Rough figures, taken from calculations and perturbed at random.

Approximate PBE0 binding energy of the complex (energy cost of separating the pair) for Sc_Hf¹⁻ + V_O²⁺ → (Sc_Hf-V_O)¹⁺ for the Sc–vacancy complex (Sc_Hf–V_O) in polar orthorhombic HfO₂ (Pca2₁, orthorhombic): 0.67 eV.
Approximate PBE0 predicts the binding energy of the complex (energy cost of separating the pair) for V_O¹⁺ + V_O¹⁺ → (V_O-V_O)²⁺ for the vacancy–vacancy complex (V_O–V_O) in monoclinic ordered Hf₀.₅Zr₀.₅O₂ (Pc, monoclinic, ordered arrangement of the alloy atoms) to be about 0.09 eV.
Approximate PBE0 puts the binding energy of the complex (energy cost of separating the pair) for Ca_Al¹⁺ + Ge_Al¹⁺ → (Ca_Al-Ge_Al)²⁺ for the Ca–Ge complex (Ca_Al–Ge_Al) in wurtzite AlN at about -0.1 eV.
If approximate HSE06 hybrid DFT is used for the O–Re complex (O_Se–Re_W) in 2H-WSe₂ (remark: the donor level of Re_W is probably too deep), the resulting binding energy of the complex (energy cost of separating the pair) for O_Se⁰ + Re_W¹⁻ → (O_Se-Re_W)¹⁻ is about 0.39 eV.
The binding energy of the complex (energy cost of separating the pair) for V_N¹⁺ + Hᵢ¹⁻ → (V_N-Hᵢ)⁰ that approximate HSE06 hybrid DFT assigns to the vacancy–H complex (V_N–Hᵢ) in h-BN is about 3.16 eV.
As for the F–vacancy complex (F_O–V_O) in monoclinic ZrO₂, the binding energy of the complex (energy cost of separating the pair) for F_O¹⁺ + V_O²⁺ → (F_O-V_O)³⁺ with approximate PBE0 comes out at 0.13 eV.
The binding energy of the complex (energy cost of separating the pair) for Hf_Al⁰ + Mg_Al¹⁻ → (Hf_Al-Mg_Al)¹⁻ obtained with approximate HSE06 hybrid DFT for the Hf–Mg complex (Hf_Al–Mg_Al) in alpha-Al₂O₃ is about 0.00 eV.
We consider the Be–F complex (Be_Si–Fᵢ) in 4H-SiC (P6₃mc, hexagonal) (remark: Be_Si–F_i can rearrange into a lower defect), for which the approximate r2SCAN meta-GGA binding energy of the complex (energy cost of separating the pair) for Be_Si²⁻ + Fᵢ¹⁺ → (Be_Si-Fᵢ)¹⁻ is 3.2 eV.
Approximate HSE06 hybrid DFT predicts the binding energy of the complex (energy cost of separating the pair) for Fermi energy at the valence band edge for a substitutional Au impurity neighboring a vanadium interstitial defect in diamond cubic Si (Fd3̄m, cubic) to be 0.54 eV.
This section concerns the As–Cl complex (As_Si–Clᵢ) in diamond cubic Si, whose binding energy of the complex (energy cost of separating the pair) for Fermi energy at mid-gap in approximate HSE06 hybrid DFT is about -0.06 eV.
In this work, the binding energy of the complex (energy cost of separating the pair) for Al_In¹⁺ + Mg_In⁰ → (Al_In-Mg_In)¹⁺ for the Al–Mg complex (Al_In–Mg_In) in bixbyite In₂O₃ (remark: the host may rearrange around Al_In–Mg_In(+1)) at the approximate r2SCAN meta-GGA level is 0.58 eV.
Going by approximate PBE0, the binding energy of the complex (energy cost of separating the pair) for C_O²⁻ + Kᵢ¹⁺ → (C_O-Kᵢ)¹⁻ for the C–K complex (C_O–Kᵢ) in low quartz (SiO₂) should be 3.1 eV.
